Estimated by a model fitted to DFT

1. bulk hexagonal BN, first-neighbour pair formed by the Ga_B substitutional defect and Be substituting for B: ML-HSE06 (remark: shallow levels aren't counted) 0/-1 charge-state transition energy above the VBM 1.2 eV
2. β-Ga2O3, Si-on-Ga substitution and substitutional Na on the Ga site side by side: ML-estimated HSE06 (remark: shallow levels aren't counted) ε(0/-1) − E_V 1.11 eV
3. LiTaO3 [R3c], mobile interstitial Co, q = +1, rhombohedral: estimated r2SCAN migration energy 1.34 eV
4. monoclinic ZrO2, Te_O-Li_i complex: estimated HSE06 binding energy in the neutral charge state 0.45 eV
5. InGaZnO4 [P2/m], tellurium at an oxygen site beside germanium in place of one gallium atom, an ordered alloy: surrogate HSE06 binding energy (positive if they attract) (Ge_Ga(+1) + Te_O(0) → Ge_Ga–Te_O(+1)) 0.01 eV
6. HfZrO4 [Pc], Fe on Hf's site next to Sr on Hf's site, an ordered alloy: ML-predicted HSE06 (remark: shallow levels aren't counted) CBM-referenced depth of ε(-1/-3) 3.94 eV
7. cuprite (Cu2O), interstitial lithium beside fluorine substituting for oxygen: estimated HSE06 (remark: shallow levels aren't counted) transition level above valence band (+2/0) 0.28 eV
8. zinc-blende InP, substitutional Be on the In site with Ga at a site normally held by In as its nearest neighbour: surrogate HSE06 binding energy (positive if they attract) (between neutral defects) -0.06 eV
9. ceria (CeO2) [Fm-3m], complex of Al on the Ce sublattice and interstitial F at nearest-neighbour separation: ML-estimated HSE06 binding energy, neutral complex from neutral partners 1.55 eV
10. zinc-blende ZnTe, nearest-neighbour pair of one Cl atom in place of a host Te atom and a single Mg atom replacing Zn: ML-predicted HSE06 binding energy (positive if they attract) (Cl_Te(+1) + Mg_Zn(0) → Cl_Te–Mg_Zn(+1)) 0.41 eV
11. zinc-blende GaAs, Be at an interstitial site immediately neighbouring H at an interstitial site: ML-HSE06 pair binding energy at total charge +1 1.84 eV
12. bixbyite In2O3, S-on-O substitution in the first coordination shell of the W_In substitutional defect: ML-HSE06 pair binding energy at total charge +7 -3.09 eV
13. quartz (SiO2) [P3221], substitutional Y on the Si site adjacent to a single Cd atom replacing Si: ML-HSE06 binding energy in the neutral charge state 1.83 eV
14. rutile GeO2, N interstitial with charge +2: surrogate HSE06 diffusion barrier 1.7 eV
15. 4H-SiC, Be in an interstitial position neighboring a vanadium-for-Si substitution: estimated hybrid DFT (HSE06) Eb for neutral pair from neutral constituents (positive = bound) 1.3 eV
16. wurtzite BeO, Fe_Be-P_Be complex: ML-predicted HSE06 (remark: shallow levels aren't counted) transition level above valence band (+3/+1) 3.08 eV